Estimates, from a fitted model

# ML-estimated volume per atom V₀ [Å³]; ML-estimated Debye temperature [kelvins]; ML-estimated ΔH_f [eV/at.]; ML-estimated melting point [K]
MnZn2GeH2O6 is 11.63, 380, -1.7, 1200
CaLa7Mg5Nb3O24 is 12.65, 480, -3.4, 2100
Cs2KPbC6N6 is 23.6, 140, -0.05, 530
K2CuSn4Se7 is 28.4, 170, -0.64, 860
Ag4Ir9 is 14.94, 320, 0.21, 1900
AgPdF5 is 14.09, 210, -1.3, 650
CuNiF6 is 11.18, 370, -1.7, 750
NiH6Sn4O6 is 13.15, 270, -1.0, 720
Y21Cu8Bi7C12 is 20.2, 290, -0.61, 1700
La2CoIr0.24Ti0.76O6 is 12.26, 410, -3.0, 2000
Rb3PrBr6 is 40.1, 130, -2.1, 970
Zr2Ni4P3 (P-62m) is 13.12, 430, -1.0, 1700
Ta3Rh is 16.79, 330, -0.34, 2500
Rb2La3I11O33 is 16.60, 230, -1.1, 910
Na2PdSe1.8Te0.2O8 (P-1) is 14.81, 270, -1.2, 820
Co2H2C11Cl9 is 18.73, 190, -0.17, 540
HfTiSe4 (P2/m) is 23.1, 210, -1.3, 1500
TaRuC2O2F6 is 15.78, 200, -2.0, 610
GeNaS4Sc (P21) is 22.4, 280, -1.3, 1100
Na3LaP2O8 is 12.70, 460, -2.9, 1400
CaBiSbO5 is 14.08, 370, -2.0, 1600
Li4AgSbH6N2F6 is 10.36, 320, -1.6, 620
monoclinic PO9C (P21/c) is 15.09, 260, -0.8, 310
ScIn is 22.7, 260, -0.54, 1600